(100) Nb6NiSb7At7Pt surface (Pnma)
functional: ML-RPBE
RPBE-calculated hydrogen adsorption energy ΔE_H*: -0.01 eV

BaRh2Al3 (Cmcm), (100) surface
functional: an ML model of the study of adsorption in HSE06+D4 (starting from r2SCAN's structures)
HSE06+D4 adsorption energy of hydrogen: -0.48 eV

Pt3Ru2Ga (P4/mmm), (001) surface
functional: ML-r2SCAN
adsorption energy of COOH calculated with the r²SCAN functional: -1.00 eV

(111) CoOsAl2 surface (P4/mmm)
functional: ML-RPBE
RPBE-calculated hydrogen adsorption energy ΔE_H*: -0.69 eV

(310) MgRhAl4 surface (I4/mcm)
functional: ML-RPBE
adsorption energy of CO calculated with the RPBE functional: -0.90 eV

LaTi4Se8 (C2/m), (20-1) surface
functional: an ML model of the study of adsorption in HSE06 (starting from r2SCAN+rVV10's structures)
E_ads of CO (HSE06): -0.51 eV

(001) SrAl8Tl2Cd17Fe4 surface (P2/m)
functional: ML-r2SCAN
adsorption energy of CO calculated with the r²SCAN functional: -0.48 eV

Hf2ZnN (P63/mmc), (0001) surface
functional: ML-RPBE
RPBE-calculated hydrogen adsorption energy ΔE_H*: -1.29 eV